Approximate values: calculated results with some random noise added.

In the case of a Zn electrode on Al2O3 (remark: a learned potential made the glass; doubtful), the hole barrier height from approximate r2SCAN with HSE06 band edges is about 4.69 eV.
The hole barrier height obtained with approximate r2SCAN+rVV10 with HSE06 band edges for the Sb(0001)/single-layer MoSSe (S side down) junction (remark: this method failed a lab check: a barrier's change between two contacts, against spectra) is 1.9 eV.
In the approximate r2SCAN with HSE06 band edges description of La2Sb/GaN(10-10) (remark: this method failed its lab check), the hole barrier height is about 1.53 eV.
The approximate r2SCAN+rVV10 with HSE06 band edges number for the hole barrier height of hexagonal TaB2(0001) on palmierite-type Ba3P2O8(0001) (remark: this method failed a lab check: a barrier's change between two metals on one substrate) is about 1.34 eV.
Approximate r2SCAN+rVV10 with HSE06 band edges | Pm-3n V3Sn(110) on I-42d CuAlSe2(101) (remark: this method failed a lab check: a barrier's change between two metals on one substrate) | hole barrier height | about 0.75 eV
Approximate r2SCAN+rVV10 with HSE06 band edges predicts the hole barrier height for cubic Mo3Ga(100) on tetragonal PtS(101) (remark: this method failed a lab check: a barrier's change between two metals on one substrate) to be 1.5 eV.
If approximate r2SCAN with HSE06 band edges is used for YIr/Si(111) (remark: this method failed its lab check), the resulting hole barrier height is 0.4 eV.
